{"formula": "B0.78Ge0.19Ti0.03O1.61 glass", "xc": "ML-r2SCAN+rVV10", "remark": "a learned potential made the glass", "mean cation coordination number": 3.41}
{"formula": "amorphous Nb55Ge27Co18 oxide", "xc": "ML-r2SCAN+rVV10", "remark": "a learned potential made the glass", "mean cation coordination number": 5.03}
{"formula": "amorphous Si55P24Zn11Y10 oxide", "xc": "ML-r2SCAN+rVV10", "remark": "a learned potential made the glass", "mean cation coordination number": 4.21}
{"formula": "Si0.74Ge0.26Ox glass", "xc": "ML-r2SCAN+rVV10", "remark": "a learned potential made the glass", "mean cation coordination number": 4.01}